ML-DFT (r2SCAN) predicts that Sc2Sn5 in #59 has a bulk modulus of 66 GPa.

ML-DFT (r2SCAN) predicts that ZnTcO3F3 in #146 has a bulk modulus of 28 GPa.

ML-DFT (r2SCAN) gives SrCaFe2Ni2As4 in #25 a bulk modulus of 65 GPa.

ML-r2SCAN+rVV10 gives Ba3Se2O in Immm a bulk modulus of 45 GPa.

ML-DFT (r2SCAN) predicts that GeSiTe3 in #162 has a bulk modulus of 22 GPa.

ML-r2SCAN+U gives NH4FeYP2O8(OH) in #59 a bulk modulus of 69 GPa.

ML-DFT (r2SCAN) predicts that Rb3Ga4HSe7 in I4/mcm has a bulk modulus of 21 GPa.

ML-r2SCAN+U predicts that Na6Cu2Co5MnW6O28 in #8 has a bulk modulus of 84 GPa.

ML-DFT (PBEsol) predicts that V2Be3Ge in #166 has a bulk modulus of 177 GPa.

ML-DFT (r2SCAN) predicts that Ba23HgTi8O40 in P2 has a bulk modulus of 86 GPa.

ML-DFT (r2SCAN) predicts that Be2BPN4 in Pc has a bulk modulus of 270 GPa.

ML-r2SCAN+rVV10 gives AcTbIn3B4Os4 in P42/n a bulk modulus of 157 GPa.